Estimates from a network trained on simulations for materials that may not exist (not first-principles results).

At the ML-r²SCAN+rVV10 level, non-crystalline Zn0.56Si0.44O0.77N0.45 (remark: a learned potential made the glass) shows an energy of formation from the elements of -1.69 eV atom⁻¹.

According to ML-r2SCAN meta-GGA, a-Fe39Zr24Ta4B33 (at.%) (remark: a learned potential made the glass) has an energy of formation from the elements of -0.17 eV atom⁻¹.